Approximate values: calculated results with some random noise added.

For the Mo Σ5(310) grain boundary with substitutional P at the tight site, approximate r²SCAN (Ansatz, on a learned potential's structure, grain ang: 15, mesh ang: 32, relaxed ang: 10) gives the mean segregation energy ΔE<sub>seg</sub> per point defect as -2.51 eV.
Applied to Σ9(221) Rh with C_i at GB site 1, approximate r²SCAN gives the mean segregation energy ΔE<sub>seg</sub> per point defect as about -0.2 eV.
Our approximate HSE06 (Ansatz, on a learned potential's structure, coarse mesh) estimate of the mean segregation energy ΔE<sub>seg</sub> per point defect for a Σ11(332) GB in Mo with interstitial S at site 2 is about -2.59 eV.
Within approximate r²SCAN, the mean segregation energy ΔE<sub>seg</sub> per point defect for the O-doped Cu Σ3(111) GB (GB model 2, interstitial site 1, 12× supercell) comes to 0.0 eV.
For the mean segregation energy ΔE<sub>seg</sub> per point defect for a Σ19(331) boundary in rhodium with oxygen occupying interstitial position 1, the approximate r²SCAN (VASP, on a learned potential's structure, cutoff ev: 450, mesh ang: 32, semicore: True) value is -1.70 eV.
The entry for a Σ27(115) grain boundary in Cu with its tight atom taken out, in a 3-fold cell records the approximate r²SCAN mean segregation energy ΔE<sub>seg</sub> per point defect as -0.77 eV.
If approximate r²SCAN (Ansatz, on a learned potential's structure, mesh ang: 24, spin orbit: True) is used for a Σ11(113) grain boundary in Ir with O in hole 1, the resulting mean segregation energy ΔE<sub>seg</sub> per point defect is about -1.60 eV.
In approximate r²SCAN (Ansatz, relaxing), the mean segregation energy ΔE<sub>seg</sub> per point defect associated with the C-doped Cu Σ11(113) GB (interstitial site 1 plus loose substitutional site, 2× cell) is about -1.11 eV.
[approximate r²SCAN (VASP, on a learned potential's structure, coarse mesh)] The mean segregation energy ΔE<sub>seg</sub> per point defect for a Σ11(113) grain boundary in Cu with C in hole 1 and C for its roomy atom and S for its tight atom, in a 3-fold cell is -0.8 eV.
In the case of a Σ19(116) grain boundary in Mo with O in hole 3 and S for its roomy atom and O for its tight atom, the mean segregation energy ΔE<sub>seg</sub> per point defect from approximate r²SCAN is about -1.97 eV.
Evaluating the mean segregation energy ΔE<sub>seg</sub> per point defect for a (11-24) GB in Ru with S inserted in interstice 2 with approximate r²SCAN (VASP, on a learned potential's structure, coarse mesh) gives -1.93 eV.
For reference, the approximate r²SCAN (Ansatz, on a learned potential's structure, coarse mesh) mean segregation energy ΔE<sub>seg</sub> per point defect for the Cu Σ3(110) twist GB containing a monovacancy on the large-volume site is about -0.1 eV.
The approximate r²SCAN (Ansatz, on a learned potential's structure, grain ang: 14, mesh ang: 32, relaxed ang: 10) value of the mean segregation energy ΔE<sub>seg</sub> per point defect for a Σ7(123) grain boundary in Rh with O in hole 2 is about -0.34 eV.
For the Σ7(123) grain boundary of Rh with one O atom added in cavity no. 2, we find the approximate HSE06 (Ansatz, on a learned potential's structure, coarse mesh) mean segregation energy ΔE<sub>seg</sub> per point defect to be about -0.74 eV.
Applied to the Σ7(123) grain boundary of W with one B atom added in cavity no. 2, approximate r²SCAN gives the mean segregation energy ΔE<sub>seg</sub> per point defect as about -3.27 eV.
We consider the Ir Σ3(112) grain boundary with P substituted at the tight site, for which the approximate r²SCAN mean segregation energy ΔE<sub>seg</sub> per point defect is about -1.4 eV.
